Machine-learning estimates, not calculations

Crystal, Functional, Remark, Work of separation [J/m²]
NaCl-type ThGe (100)/chalcopyrite MgGeAs₂ (110) stack, ML-r2SCAN+rVV10, this method failed a lab check: work of separation, 1.2
tetragonal TaMoN (001)/monoclinic Pd₇Se₂ (001) stack, ML-r2SCAN+rVV10, -, 1.82
Sc (0001) on a B-terminated Ta₂B (001) substrate, ML-r2SCAN+rVV10, "this method has passed no lab check, and failed one on pairs that react", 3.9
rhombohedral MgTiO₃ (0001)/orthorhombic Al₄CO₄ (110) stack, ML-r2SCAN+rVV10, -, 1.64
body-centered tetragonal In (110)/cubic LuS (100) stack, ML-r2SCAN+rVV10, -, 1.11
corundum-type Mg₄Nb₂O₉ (0001)/rhombohedral Ga₂O₃ (0001) stack, ML-r2SCAN+rVV10, -, 2.56
tetragonal SnO₂ (110)/tetragonal Ca₄Sb₂O (001) stack, ML-r2SCAN+rVV10, -, 1.09
orthorhombic Cr₃C₂ (001)/δ-Ni₂Si (101) stack, ML-r2SCAN+rVV10, -, 4.23
orthorhombic W₂C (010)/orthorhombic Ag₂SiO₃ (010) stack, ML-r2SCAN+rVV10, this method failed a lab check: work of separation, 3.35
tetragonal Y₂BiO₂ (001)/fluorite-type PtIn₂ (111) stack, ML-r2SCAN+rVV10, -, 2.23
Im-3m Nb(110) on Pnma Ca2Sn(100), ML-r2SCAN+rVV10, this method failed a lab check: work of separation, 1.46
tetragonal Nb₄N₅ (100)/tetragonal Y₂Ge₂O₇ (100) stack, ML-r2SCAN+rVV10, this method failed a lab check: work of separation, 1.59
cubic LaPb₃ (110)/cubic Rb₂PbCl₆ (110) stack, ML-r2SCAN+rVV10, this method failed a lab check: work of separation, 1.51
monoclinic NbSe₃ (10-1)/antifluorite Rh₂P (111) stack, ML-r2SCAN+rVV10, -, 0.97
P-3m1 TiSe2(0001) on P42/nmc HfO2(101), ML-r2SCAN+rVV10, this method failed a lab check: work of separation, 0.51
cubic TaIr₃ (111)/orthorhombic Co₂Si (001) stack, ML-r2SCAN+rVV10, -, 4.76
tetragonal CuBSe₂ (110)/brownmillerite Ba₂In₂O₅ (100) stack, ML-r2SCAN+rVV10, -, 1.63
rhombohedral Ba₃Nb₂O₈ (01-12)/orthorhombic LaInO₃ (100) stack, ML-r2SCAN+rVV10, -, 1.26
C49 ZrSi₂ (021)/orthorhombic PdSi (011) stack, ML-r2SCAN+rVV10, -, 2.09
Pb (001) on a rutile-structured GeO₂ (110) substrate, ML-r2SCAN+rVV10, this method failed a lab check: a work of adhesion's change between two substrates, 0.69
hexagonal Pd₂Si (10-10)/tetragonal CsAgO (100) stack, ML-r2SCAN+rVV10, this method failed a lab check: work of separation, 0.78
Cmcm LaRh(010) on Cmce Ba5Sb4(100), ML-r2SCAN+rVV10, this method failed a lab check: work of separation, 1.02
bcc V (100)/triclinic In₄Sn₃O₁₂ (001) stack, ML-r2SCAN+rVV10, this method failed a lab check: work of separation, 3.9
tetragonal Pt₃Ge (112)/cubic NiAl (110) stack, ML-r2SCAN+rVV10, -, 3.47